Rough figures, taken from calculations and perturbed at random

compound, space group, case, functional, remark, result
monoclinic ordered Hf0.5Zr0.5O2, "Pc, #7", "C_{O}-Sr_{Hf} associate, alloy in an ordered configuration", approximate HSE06, -, binding energy (positive if they attract) (C_O(+2) + Sr_Hf(-2) → C_O–Sr_Hf(0)) 1.6 eV
monoclinic HfO2, "P21/c, #14", Si_{Hf}-Ta_{Hf} associate, approximate HSE06, -, binding energy (positive if they attract) (Si_Hf(0) + Ta_Hf(+1) → Si_Hf–Ta_Hf(+1)) 0.64 eV
wurtzite GaN, P63mc, C on N's site next to Mn on Ga's site, approximate HSE06, -, binding energy (positive if they attract) (C_N(-1) + Mn_Ga(+1) → C_N–Mn_Ga(0)) 1.35 eV
rhombohedral LaAlO3, R-3c, F on O's site next to Mg on Al's site, approximate HSE06, -, binding energy (positive if they attract) (Fermi level at the valence band's top) 0.07 eV
cubic CaF2, -, Na_{Ca}-V_{Ca} associate, approximate HSE06, -, binding energy (positive if they attract) (Na_Ca(-1) + v_Ca(-1) → Na_Ca–v_Ca(-2)) 0.04 eV
cubic diamond (C), -, O_{C}-O_{C} associate, approximate HSE06, -, binding energy (positive if they attract) (O_C(+1) + O_C(+1) → O_C–O_C(+2)) 4.56 eV
hexagonal La2O3, "P-3m1, #164", Y_{La}-H_{i} associate, approximate HSE06, -, binding energy (positive if they attract) (between neutral defects) 0.24 eV
sapphire (Al2O3), -, C_{O}-Ti_{Al} associate, approximate HSE06, -, binding energy (positive if they attract) (C_O(+2) + Ti_Al(+1) → C_O–Ti_Al(+3)) 0.04 eV
4H-SiC, -, F_{C}-Ge_{Si} associate, approximate HSE06, -, binding energy (positive if they attract) (F_C(-1) + Ge_Si(0) → F_C–Ge_Si(-1)) 0.54 eV
α-quartz SiO2, "P3221, #154", P_{Si}-S_{O} associate, approximate HSE06, -, binding energy (positive if they attract) (P_Si(-1) + S_O(0) → P_Si–S_O(-1)) 0.91 eV
zinc-blende Si0.5Ge0.5, "F-43m, #216", "V_{Ge}-F_{i} associate, alloy in an ordered configuration", approximate HSE06, v_Ge–F_i can rearrange into a lower defect; v_Ge(0) can rearrange into a lower defect; F_i can rearrange into a lower defect, binding energy (positive if they attract) (v_Ge(0) + F_i(-1) → v_Ge–F_i(-1)) 3 eV
zinc-blende GaSb, F-43m, Si on Sb's site next to Te on Sb's site, approximate HSE06, -, binding energy (positive if they attract) (Fermi level at the conduction band's bottom) 0.45 eV